Properties predicted by machine learning.

HfTiMnBi2Se2O12 (P21/c)
functional: ML-DFT-HSE06
predicted band gap: 3.66 eV

monolayer ZrS3/Mo(111) interface
functional: ML-r2SCAN+rVV10 with HSE06 band edges
remark: this method failed a lab check
electron barrier: 0.03 eV

NbNi3 on top of diamond(111)
functional: ML-r2SCAN with HSE06 band edges
remark: this method failed a lab check
electron barrier: 4.29 eV

monolayer Sb2Te3 on Ni(100)
functional: ML-r2SCAN+rVV10 with HSE06 band edges
remark: this method failed a lab check
electron barrier: -0.18 eV

MgF2(100) (rutile type)–Rh(001) interface
functional: ML-r2SCAN+rVV10 with HSE06 band edges
electron barrier: 3.22 eV

AcLa7H8S8O8 (C2/c)
functional: ML-DFT-r2SCAN
predicted band gap: 3.03 eV

orthorhombic Rb2Se3(010) on cubic GaAs(100), fit 2
functional: ML-r2SCAN+rVV10
remark: this method failed a lab check
work of separation: 0.59 J/m²

KNaLiP7 (P212121)
functional: ML-DFT-r2SCAN
remark: without LO-TO splitting
highest zone-center phonon: 494 cm-1

Pb4S7 (C2), Vac(S) defect
functional: ML-DFT-HSE06
remark: further charges may be stable
transition level above valence band (0/-1): 1.23 eV

LiGaO2(010) (β-NaFeO2 type)–W(110) interface
functional: ML-r2SCAN+rVV10 with HSE06 band edges
electron barrier: 1.05 eV

rhombohedral Ni3S2(10-11) on cubic HoS(100)
functional: ML-r2SCAN+rVV10
remark: this method failed a lab check
work of separation: 1.85 J/m²

Co(0001) on V-ended VB2(0001) (aluminium diboride structure)
functional: ML-r2SCAN+rVV10
remark: this method failed a lab check
work of separation: 5.30 J/m²

ZrSeS (R-3m), (10-14) face
functional: ML-DFT-r2SCAN
ionization potential: 5.91 eV

RuO2 (P-3m1), (0001) surface
functional: ML-DFT-r2SCAN
surface energy: 0.11 J/m2

scandium (Sc) (P63/mmc), phosphorus dissolved at low concentration
functional: ML-DFT-r2SCAN
heat of solution from its element: -2.30 eV

AuAsTe (Ima2), (010) face
functional: an ML model of the study of adsorption in HSE06+D4 (starting from r2SCAN's structures)
adsorption energy of C by HSE06+D4: 4.68 eV

nickelous bromide (NiBr2) (P-3m1), (0001) face, from the bulk band edges
functional: ML-r2SCAN+U+rVV10
ionization potential: 7.04 eV

amorphous S0.71Ge0.19Si0.1
functional: ML-DFT-HSE06
remark: a learned potential made the glass
predicted gap without tail states: 3.24 eV

RbNaCdO2 (C2/m), diffusion of interstitial cadmium, ion charge: 1, path: the easiest
functional: ML-r2SCAN on a learned potential's paths
migration barrier: 0.34 eV

hexagonal Nb2AlC(0001)/orthorhombic CaTiO3(100)
functional: ML-r2SCAN+rVV10 with HSE06 band edges
remark: this method failed a lab check
electron barrier: 0.16 eV

GdYP2O8 (I-4m2)
functional: ML-r2SCAN+U
hole mass: 3.6 m_e

amorphous Nb0.52P0.39Hf0.09O2.46
functional: ML-r2SCAN with HSE06's shift
remark: a learned potential made the glass; this method failed a lab check
predicted Tauc gap: 4.29 eV

ZnSe (P42/mbc), Se vacancy, in the growth that favours it most
functional: ML-r2SCAN with HSE06 band edges
remark: further charges may be stable
formation energy with Fermi level in mid gap: 1.99 eV

cubic TmTl(100)/rhombohedral NaInS2(10-14)
functional: ML-r2SCAN+rVV10 with HSE06 band edges
remark: this method failed a lab check; 4f levels left out
electron barrier: 0.06 eV

cubic RuTe2(111) on a tetragonal BaTiO3(100) substrate
functional: ML-r2SCAN+rVV10 with HSE06 band edges
valence offset (film less substrate): 1.04 eV

C9H13Cl2NO2 (P21)
functional: ML-r2SCAN+rVV10
electron effective mass: 7.1 m_e

Ir(001) on MgWO4(−111) (wolframite structure)
functional: ML-r2SCAN+rVV10 with HSE06 band edges
electron barrier: 1.35 eV

In2As10H42C15N8 (I-42m)
functional: ML-r2SCAN+rVV10
electron effective mass: 1.03 m_e

P63/mmc Mg(0001) on P63mc InN(0001)B, fit 4
functional: ML-r2SCAN+rVV10
remark: this method failed a lab check
work of separation: 2.56 J/m²

a-SiO2/Hf3Ir interface
functional: ML-DFT-r2SCAN
remark: a learned potential made the glass
unrelaxed work of separation: 2.99 J/m²

SrMoF6 (P-3m1)
functional: ML-DFT-HSE06
electronic permittivity: 2.17

GaAs/AlAs1−xSbx (x = 0.375) (substrate: InP(001))
functional: ML-HSE06 with spin–orbit coupling
remark: this method failed a lab check
electron barrier from the first layer into the second: 0.56 eV